The numbers that follow are not calculations or measurements: all are machine-learned estimates of what the specified method would give. Some random noise has been added.

If ML-r2SCAN is used for the TaSi2 (CrSi2 type)/Ge(110) interface with an interstitial Pt atom (remark: an idealized interface), the resulting dopant segregation energy is -2.77 eV.
ML-r2SCAN predicts the interface segregation energy for PtGe on Si(001) with Ga substituting for Si at the interface (remark: an idealized interface) to be about -1.0 eV.
Next is a single Zr interstitial at the buried interface of WGe2-covered Si(110) (remark: an idealized interface), where ML-r2SCAN puts the bulk-to-interface segregation energy at -2.4 eV.
If ML-r2SCAN is used for YGa6 on SiGe(001) with the C interstitial at the interface (remark: an idealized interface), the resulting best-site segregation energy (interface minus semiconductor interior) is -2.0 eV.
At the ML-r2SCAN level, the minimum segregation energy (interface minus semiconductor interior, at the most favourable site) for the Nb3Pt (relaxed from COD 1538015)/Si(110) interface with F at an interstitial site (remark: an idealized interface) is about -1.6 eV.
Density functional theory with ML-r2SCAN puts the segregation energy (dopant energy at the best interface site minus that inside the semiconductor) for an extra Ta atom between lattice sites sitting between the ZrSi2 film and the Ge(001) surface (remark: an idealized interface) at about -2.8 eV.
Entry for interstitial Ta at the boundary between Si(001) and a film of TaB2 (remark: an idealized interface): ML-r2SCAN interfacial segregation energy = -2.7 eV.
ML-r2SCAN predicts the best-site segregation energy for Al at an interstitial site at the interface of NbSi2 on SiGe(110) (remark: an idealized interface) to be -3.3 eV.
For the segregation energy (final minus initial energy as the dopant leaves the semiconductor interior for the best interface site) for interstitial Li at the buried interface of La5Si3 (relaxed from COD 1531377)-covered Ge(001) (remark: an idealized interface), the ML-r2SCAN value is -1.3 eV.
For the Os (hcp)/Ge(001) interface with the Cu_i defect (remark: an idealized interface), the energy of segregation (dopant at the optimal interface site minus dopant in the semiconductor) expected from ML-r2SCAN is about -1.8 eV.
Property: segregation energy (final minus initial energy as the dopant leaves the semiconductor interior for the best interface site); system: Sc at an interstitial site at the interface of Si(001) with an overlayer of NbNi3 (remark: an idealized interface); ML-r2SCAN value: about -2.8 eV.
The segregation energy per atom (most stable interface position minus a position inside the semiconductor) obtained with ML-r2SCAN for the Zr interstitial at the SiGe(110) face beneath a layer of TiAl (remark: an idealized interface) is -3.2 eV.
The entry for Sn at a site normally held by Si placed at the ScIr-on-Si(110) interface (remark: an idealized interface) records the ML-r2SCAN dopant segregation energy as about -0.6 eV.
Within the ML-r2SCAN approximation, the segregation energy (dopant energy at the best interface site minus that inside the semiconductor) for vanadium at an interstitial site at the PtSn/Si(111) interface (remark: an idealized interface) takes the value about -1.4 eV.
When an interstitial H atom at the Si(001) face beneath a layer of Pt (remark: an idealized interface) is treated with ML-r2SCAN, the segregation energy (minimum dopant energy over interface sites minus its energy within the semiconductor) is -0.8 eV.
The entry for interstitial Li at the buried interface of HfRu (relaxed from COD 1538250)-covered Si(110) (remark: an idealized interface) records the ML-r2SCAN dopant segregation energy (positive if the dopant prefers the semiconductor interior to every interface site) as -0.89 eV.
We report the ML-r2SCAN segregation energy (final minus initial energy as the dopant leaves the semiconductor interior for the best interface site) for N on the Si sublattice where Pt2Si meets Si(110) (remark: an idealized interface) as about -1.5 eV.
ML-r2SCAN predicts the segregation energy per dopant atom for interstitial Ni sitting between the Y film and the Si(110) surface (remark: an idealized interface) to be -1.7 eV.
